Surrogate-model predictions

{"compound": "monoclinic HfO2", "system": "Mn_i-Na_i pair", "method": "estimated HSE06", "reaction energy gain for Mn_i(-1) + Na_i(-1) → Mn_i–Na_i(-2) [eV]": 0.39}
{"compound": "α-Al2O3", "system": "complex of O substituting for Al and a Co atom at an interstitial site", "method": "estimated HSE06", "complex binding energy, O_Al(-3) + Co_i(+1) → O_Al–Co_i(-2) [eV]": 3.99}
{"compound": "4H-SiC", "system": "empty C lattice site and interstitial Fe side by side", "method": "estimated HSE06", "binding energy (positive if they attract) (v_C(+1) + Fe_i(+1) → v_C–Fe_i(+2)) [eV]": 1.65}